Crystal  Symmetry  System  Method  Result
Na2LiBiO4  No. 13  -  ML-r2SCAN+rVV10  E_coh 3.9 eV/atom
ordered BaCu2Sb1.5As0.5  No. 115  -  ML-r2SCAN+rVV10  second-order elastic constant C66 32 GPa
Sc4PdCu2  No. 166  -  ML-r2SCAN  reflectance at 450 nm 35 %
HfSi7V16O56  No. 148  -  ML-HSE06  estimated smallest direct band-gap energy Eg,dir 3.7 eV
ZrTi4WO13  C2/m  at 300 K  ML-r2SCAN+rVV10  frequency ω at which the normalized cumulative κL reaches 50% 81 cm-1
ordered Cd0.5Zn0.5S0.5Se0.5  No. 24  -  ML-r2SCAN+rVV10  second-order elastic constant C66 31 GPa
YSc2SbSe6  No. 148  -  ML-r2SCAN+rVV10  gap to the next-higher conduction band 0.1 eV
Eu3Hf3As4  No. 12  -  ML-r2SCAN  largest atom-resolved magnetic moment 7 Bohr magnetons